Estimated by a model fitted to DFT

The lutetium–tin complex (Lu$_{Hf}$–Sn$_{Hf}$) in monoclinic hafnia (P2$_1$/c) was studied in ML-estimated HSE06 (remark: shallow levels aren't counted), where its (0/-) charge transition level above the VBM equals 0.58 eV.

Within ML-HSE06, Si on O's site next to Y on Zr's site in monoclinic ZrO2 (P21/c) (remark: shallow levels aren't counted) is found to have a (-/2-) charge transition level above the VBM of 3.56 eV.

C on Al's site next to interstitial Cu in alpha-Al2O3 (R-3c) was studied in ML-estimated HSE06 (remark: shallow levels aren't counted), where its (4+/3+) charge transition level above the VBM equals 0.51 eV.

Within estimated HSE06, P on O's site next to Sn on Si's site in α-quartz SiO2 (P3221) (remark: shallow levels aren't counted) is found to have a (3+/2+) charge transition level above the VBM of 1.3 eV.